According to ML-HSE06 + SOC, the SiGe (Ge fraction 0.46875)/MgSSe (Se fraction 0.1875) heterojunction on a (001) Si substrate (remark: this method failed a lab check) has a CBM of MgS0.8125Se0.1875 relative to Si0.53125Ge0.46875 of 0.3 eV.
According to ML-HSE06 + SOC, InP/In0.6875Al0.3125As0.625P0.375 on In0.625Al0.375As(001) (remark: this method failed a lab check) has a CBM of In0.6875Al0.3125As0.625P0.375 relative to InP of 0.1 eV.
According to ML-HSE06 + SOC, In0.8125Ga0.1875As0.875Sb0.125/AlSb on In0.875Al0.125As(001) (remark: this method failed a lab check) has a CBM of AlSb relative to In0.8125Ga0.1875As0.875Sb0.125 of 1.2 eV.
At the ML-HSE06 + SOC level, the AlSb/HgCdSe (Hg fraction 0.3125) heterojunction on a (001) InAs substrate (remark: this method failed a lab check) shows a CBM of Hg0.3125Cd0.6875Se relative to AlSb of -1.5 eV.
At the ML-HSE06 + SOC level, the ZnS0.375Se0.3125Te0.3125/In0.25Al0.75As0.5625Sb0.4375 heterojunction on a (001) GaSb substrate (remark: this method failed a lab check) shows a CBM of In0.25Al0.75As0.5625Sb0.4375 relative to ZnS0.375Se0.3125Te0.3125 of 0.4 eV.
At the ML-HSE06 + SOC level, Hg0.0625Cd0.9375S/AlAs on In0.3125Ga0.6875As(110) (remark: this method failed a lab check) shows a CBM of AlAs relative to Hg0.0625Cd0.9375S of 1.0 eV.
According to ML-HSE06 + SOC, the InGaAs (In fraction 0.375)/In0.1875Al0.1875Ga0.625As0.4375P0.5625 heterojunction on a (001) InP substrate (remark: this method failed a lab check) has a CBM of In0.1875Al0.1875Ga0.625As0.4375P0.5625 relative to In0.375Ga0.625As of 0.6 eV.
At the ML-HSE06 + SOC level, In0.0625Al0.3125Ga0.625Sb/InAs on InAs(001) (remark: this method failed a lab check) shows a CBM of InAs relative to In0.0625Al0.3125Ga0.625Sb of -1.2 eV.
At the ML-HSE06 + SOC level, the GaAsSb (Sb fraction 0.125)/InP heterojunction on a (001) InP substrate (remark: this method failed a lab check) shows a CBM of InP relative to GaAs0.875Sb0.125 of 0.1 eV.
At the ML-HSE06 + SOC level, the InAlP (In fraction 0.375)/GaAsP (P fraction 0.1875) heterojunction on a (110) GaAs substrate (remark: this method failed a lab check) shows a CBM of GaAs0.8125P0.1875 relative to In0.375Al0.625P of 0.0 eV.
At the ML-HSE06 + SOC level, the CdSSe (Se fraction 0.6875)/In0.3125Al0.6875As0.1875Sb0.8125 heterojunction on a (110) MgS0.8125Te0.1875 substrate (remark: this method failed a lab check) shows a CBM of In0.3125Al0.6875As0.1875Sb0.8125 relative to CdS0.3125Se0.6875 of 0.8 eV.
At the ML-HSE06 + SOC level, the InAlP (In fraction 0.5)/In0.3125Al0.6875As0.3125P0.6875 heterojunction on a (001) InAs substrate (remark: this method failed a lab check) shows a CBM of In0.3125Al0.6875As0.3125P0.6875 relative to In0.5Al0.5P of 0.0 eV.
At the ML-HSE06 + SOC level, Al0.5Ga0.5Sb/Ga0.75Al0.25P0.875Sb0.125 on InAs(110) (remark: this method failed a lab check) shows a CBM of Ga0.75Al0.25P0.875Sb0.125 relative to Al0.5Ga0.5Sb of -0.9 eV.
According to ML-HSE06 + SOC, Hg0.0625Mg0.9375Te/InSb on In0.4375Ga0.5625Sb(001) (remark: this method failed a lab check) has a CBM of InSb relative to Hg0.0625Mg0.9375Te of -1.1 eV.
According to ML-HSE06 + SOC, the ZnS0.1875Se0.25Te0.5625/AlAsSb (Sb fraction 0.8125) heterojunction on a (001) InAs substrate (remark: this method failed a lab check) has a CBM of AlAs0.1875Sb0.8125 relative to ZnS0.1875Se0.25Te0.5625 of 0.4 eV.
At the ML-HSE06 + SOC level, the AlP/AlGaP (Al fraction 0.8125) heterojunction on a (110) GaAs substrate (remark: this method failed a lab check) shows a CBM of Al0.8125Ga0.1875P relative to AlP of 0.1 eV.
According to ML-HSE06 + SOC, GaN/Mg0.375Zn0.625O on GaN(0001) (remark: this method failed a lab check) has a CBM of Mg0.375Zn0.625O relative to GaN of 0.1 eV.
At the ML-HSE06 + SOC level, the InPSb (Sb fraction 0.0625)/InAlAs (In fraction 0.8125) heterojunction on a (001) In0.8125Al0.1875As substrate (remark: this method failed a lab check) shows a CBM of In0.8125Al0.1875As relative to InP0.9375Sb0.0625 of -0.2 eV.
According to ML-HSE06 + SOC, Hg0.25Mg0.75S0.75Te0.25/Si0.46875Ge0.4375Sn0.09375 on Ge(110) (remark: this method failed a lab check) has a CBM of Si0.46875Ge0.4375Sn0.09375 relative to Hg0.25Mg0.75S0.75Te0.25 of 0.1 eV.
According to ML-HSE06 + SOC, the GaAsP (P fraction 0.125)/GaAs heterojunction on a (110) GaP substrate (remark: this method failed a lab check) has a CBM of GaAs relative to GaAs0.875P0.125 of 0.0 eV.
At the ML-HSE06 + SOC level, Zn0.6875Cd0.3125Se/In0.3125Al0.25Ga0.4375P on GaAs(001) (remark: this method failed a lab check) shows a CBM of In0.3125Al0.25Ga0.4375P relative to Zn0.6875Cd0.3125Se of 0.4 eV.
According to ML-HSE06 + SOC, the InGaAs (In fraction 0.4375)/In0.25Al0.75As0.5Sb0.5 heterojunction on a (110) GaSb substrate (remark: this method failed a lab check) has a CBM of In0.25Al0.75As0.5Sb0.5 relative to In0.4375Ga0.5625As of 1.2 eV.
According to ML-HSE06 + SOC, the In0.625Ga0.375As0.875Sb0.125/In0.625Al0.375As0.8125P0.1875 heterojunction on a (001) InP substrate (remark: this method failed a lab check) has a CBM of In0.625Al0.375As0.8125P0.1875 relative to In0.625Ga0.375As0.875Sb0.125 of 0.5 eV.
According to ML-HSE06 + SOC, the Si/ZnS heterojunction on a (110) GaAs substrate (remark: this method failed a lab check) has a CBM of ZnS relative to Si of 0.2 eV.